# Properties predicted by machine learning for known or invented materials

amorphous Co65B11Fe10Zr14 / ML-r²SCAN (remark: a learned potential made the glass) / density 8.1 g/cm³
interface of Ba$_{0.5}$Sr$_{0.5}$Hf$_{0.25}$Ge$_{0.75}$O$_3$ with Pb$_{0.5}$Ba$_{0.5}$SnO$_3$, (001) orientation, at the in-plane lattice constant of Ba$_{0.5}$Pb$_{0.5}$SnO$_3$ / an ML model of a dielectric-dependent hybrid with spin–orbit coupling (remark: this method failed a lab check) / hole barrier from the first layer into the second 0.2 eV
CaAl$_2$/ZnO (10$\bar{1}$0) / ML-r²SCAN / interface energy -3.9 J/m²
Ba$_7$Cu$_{16}$NiO$_{16}$ (#141) / ML-HSE06 / electronic permittivity 4.7
Ba$_3$SbLuO$_3$ (#194) / ML-r²SCAN / formation energy -2.7 eV/atom
amorphous Zr$_{0.62}$Si$_{0.21}$Ta$_{0.17}$O$_{2.08}$ / ML-r2SCAN+rVV10 (remark: a learned potential made the glass) / Young's modulus 111 GPa
SrF$_2$ (#62) / ML-HSE06 / electronic permittivity 2.2
MoPd$_7$ (#187) / ML-r²SCAN / mean linear thermal expansion at 300 K 12 ppm/K